Machine-learning estimates, not calculations

With ML-r2SCAN, we obtain for interstitial Au atoms in charge state -1 in LiTaO3 (R3c) (rhombohedral) a long-range migration barrier of 1.06 eV. With ML-estimated HSE06, we obtain for interstitial Re with charge +3 in CaF2 (fluorite-type) a migration barrier of 2.41 eV. Calculations on Mo interstitial with charge +3 in SiC (4H) with ML-r2SCAN yield a diffusion barrier of 2.73 eV. Calculations on N interstitial in the +1 charge state in GaP (F-43m) (zinc-blende) with ML-HSE06 yield a rate-limiting migration barrier of 1.54 eV.